Q: What does ML-DFT (r2SCAN) give for NaB6C (Amm2)?
A: The estimated ∂Eg/∂(ln V) is 0.92 eV.

Task: estimate the ML-DFT (r2SCAN) result for La3Ir4Si4 (Immm).
Answer: cohesion energy 6.43 eV/atom

Q: What does ML-DFT (r2SCAN) give for Sr2MgScIr4Pd8 (F-43m)?
A: The universal anisotropy is 0.40.

Task: estimate the ML-DFT (r2SCAN) result for HfNiAl4 (Cmcm).
Answer: spectral reflectance R(λ) at 650 nm 58.9 %